These calculated values have been blurred a little, so none is exact

crystal & space group & case & theory & remark & result \\
\hline
diamond (carbon) & - & Be_C–N_C complex & approximate hybrid DFT (HSE06) & - & binding energy (neutral pair from neutral constituents, positive = bound) 5.84 eV \\
ZrSiO4 & I41/amd & vacancy of O next to interstitial H & approximate hybrid DFT (HSE06) & - & binding energy (v_O[2+] + H_i[+] ⇌ (v_O-H_i)[3+], positive = bound) -0.08 eV \\
fcc platinum & Fm-3m & N_i migration & approximate DFT (r2SCAN) & - & three-dimensional migration energy 1.72 eV \\
CdTe & F-43m & B migration by the interstitial mechanism, zinc-blende, charge +1 & approximate hybrid DFT (HSE06) & - & three-dimensional migration energy 0.34 eV \\
wurtzite GaN & P63mc & In on Ga's site next to interstitial N & approximate hybrid DFT (HSE06) & - & donor level (+/0) above Ev 2.11 eV \\
4H-silicon carbide & P63mc & Cl_C–P_C complex & approximate hybrid DFT (HSE06) & at or just beyond a band edge in HSE06 & double acceptor level (-/2-) above Ev 3.28 eV \\
zircon-type hafnium silicate & - & v_O–v_Si complex & approximate hybrid DFT (HSE06) & v_O–v_Si can rearrange into a lower defect; v_Si(-4) may not be converged; v_Si can rearrange into a lower defect & binding energy (v_O[+] + v_Si[4-] ⇌ (v_O-v_Si)[3-], positive = bound) 3.23 eV \\
o-hafnium oxide & Pca21 & C_O–v_O complex & approximate hybrid DFT (HSE06) & the host may rearrange around C_O–v_O(+6); C_O–v_O(+6) may not be converged & transition level (6+/3+) below Ec 3.28 eV \\
diamond cubic silicon & Fd-3m & Ge_Si–S_Si complex & approximate hybrid DFT (HSE06) & - & binding energy (p-type limit, EF = Ev, positive = bound) -0.1 eV \\
garnet YAG & Ia-3d & Fe_i migration, q=+3, unpaired electrons: 5 & approximate DFT (r2SCAN) & - & three-dimensional migration energy 0.55 eV \\
wurtzite zinc oxide & P63mc & Ga_Zn–N_O complex & approximate hybrid DFT (HSE06) & - & binding energy (Ga_Zn[+] + N_O[-] ⇌ (Ga_Zn-N_O)[0], positive = bound) 0.62 eV \\
cubic Sc2O3 & Ia-3 & vacancy of O next to a vacancy of O & approximate hybrid DFT (HSE06) & - & double donor level (2+/+) above Ev 4.23 eV \\
ZB indium phosphide & - & O_P–O_P complex & approximate hybrid DFT (HSE06) & - & binding energy (O_P[0] + O_P[0] ⇌ (O_P-O_P)[0], positive = bound) 0.92 eV \\
zinc-blende gallium arsenide & F-43m & O_As–v_As complex & approximate hybrid DFT (HSE06) & the host may rearrange around O_As–v_As(0); O_As–v_As(-2) can rearrange into a lower defect; the host may rearrange around O_As–v_As(-2); O_As–v_As can rearrange into a lower defect & transition level (0/2-) above Ev 1.79 eV \\
cubic boron nitride & - & C_N–C_N complex & approximate hybrid DFT (HSE06) & - & acceptor level (0/-) above Ev 1.38 eV \\
zinc-blende ZnTe & F-43m & Ca_i migration, q=+2 & approximate DFT (r2SCAN) & - & three-dimensional migration energy 1.37 eV \\